Surrogate-model predictions for real and hypothetical materials.

orthorhombic barium yttrium gadolinium oxide Ba₂YGdO₅ (Cmc2₁) / ML-r2SCAN meta-GGA / refractive index: 1.99
monoclinic AlC₃N₁₅Na₈ (P2₁/c) / ML-r2SCAN, of the electrons alone, at long wavelengths / refractive index: 1.652